## Ta2B(101) (CuAl2 type) covered by Tl(0001)
ML-r2SCAN+rVV10 results
remark: this method failed a lab check
work of separation (WoS): 2.16 J/m²

## amorphous Fe55Si20B14P11 (at.%)
ML-r2SCAN results
remark: a learned potential made the glass; the modulus is about 15% above a fully relaxed glass's
modulus of elasticity in tension: 175 GPa

## TiSnO3 (space group P21/m), hydrogen in an interstitial position (H(i))
ML-HSE06 results
remark: further charges may be stable
ε(+1/0) − Ev: 2.11 eV

## Ir5Sn (space group Cmmm)
ML-r2SCAN results
compression modulus: 304 GPa

## BaLuAgTe3 (space group Cmcm)
ML-r2SCAN+rVV10 results
compression modulus: 40.7 GPa

## BaSr7Y4In4Te20 (space group P1), 300 K
ML-r2SCAN+rVV10 results
isotopically pure κph: 0.61 W/mK

## FeRh4Cu3 (space group I4/mmm)
ML-r2SCAN results
predicted electronic band gap: 0.00 eV

## Ti3Cr6FeMo4C5 (space group P4/nmm)
ML-r2SCAN results
plasma frequency: 2.38 eV

## bilayer CrSe3
ML-r2SCAN+rVV10 results
remark: this method failed a lab check
interlayer separation energy: 0.367 J/m²

## In0.3125Ga0.6875As0.3125Sb0.6875/Al0.625Ga0.375As0.125Sb0.875 on InP(001)
ML-HSE06 + SOC results
remark: this method failed a lab check
CBO (second layer − the first layer): 0.47 eV

## CsGeB3O7 (space group Pna21)
ML-HSE06 results
electronic part of the relative permittivity (εel): 2.42

## Y2O3(110) (bixbyite type) covered by Tl(0001)
ML-r2SCAN+rVV10 with HSE06 band edges results
barrier height ΦBn: 2.30 eV

## Ti5VPt2 (space group P-4m2)
ML-r2SCAN results
G-modulus: 80 GPa

## amorphous Hf0.67Al0.33O1.27N0.38
ML-r2SCAN results
remark: a learned potential made the glass
total dielectric constant (electronic + ionic): 18.0

## amorphous As33Ge21In28S18
ML-r2SCAN+rVV10 results
remark: a learned potential made the glass
modulus of elasticity in tension: 48.5 GPa

## Ni12RhGe3 (space group P4/mmm), (201) facet
ML-RPBE results
E_ads(O) from RPBE: 0.21 eV